- natrochalcite-type RbCu2H3Se2O10, at 300 K: ML-r2SCAN+U isotopically pure lattice thermal conductivity 1.6 W/(m K)
- BaGeSe2 [C2/c], at 300 K: ML-r2SCAN+rVV10 isotopically pure lattice thermal conductivity 0.9 W/(m K)
- ordered Ca2Hf0.6Zr0.4SnTe6 [P-42m], at 300 K: ML-r2SCAN+U isotopically pure lattice thermal conductivity 0.7 W/(m K)
- TlPTeO5 [P-1], at 300 K: ML-DFT-r2SCAN isotopically pure lattice thermal conductivity 1.0 W/(m K)